Estimates, from a fitted model

Panel (b): HfP$_{2}$O$_{7}$ (hafnium pyrophosphate), room-temperature ML-estimated volume per atom 14.14 Å³.
As for SmH$_{4}$Ru$_{5}$O$_{8}$, its ML-estimated volume per atom V₀ is 9.9 Å³/atom.
As discussed, the ML-estimated volume per atom of Ba2FeCoO5 is 14.96 Å³.
So the ML-estimated atomic volume of Ir$_{2}$Nb is 15.5 Å³.
Properties of Fe$_{2}$Co$_{3}$O$_{6}$
ML-estimated atomic volume Ω: 10.63 Å³
Under ambient conditions, Al$_{2}$Ca$_{3}$P$_{4}$ has an ML-estimated average volume per atom of 22.3 Å³/atom.
Sr$_{2}$CeO$_{4}$ (distrontium cerate) has an ML-estimated average atomic volume of 15.8 Å³.
Meanwhile, the ML-estimated volume per atom of H$_{4}$CdC$_{6}$N$_{4}$O$_{2}$ is 11.2 Å³.
ML-estimated atomic volume [Co$_{3}$C$_{2}$N$_{4}$Cl$_{2}$] = 13.8 Å³
The ML-estimated mean atomic volume of Ca$_{2}$O$_{10}$SiSnTi$_{2}$ is 12.10 Å³.
Among its properties, Cs2Ge(SbSe3)2 has an ML-estimated atomic volume of 32.6 Å^3.